ML estimates for possibly hypothetical materials (not first-principles results).

Formula, Functional, Remark, Elastic modulus (E) [GPa]
Co67Fe21Y12 glass, ML-r2SCAN meta-GGA, a learned potential made the glass; the modulus is about 15% above a fully relaxed glass's, 119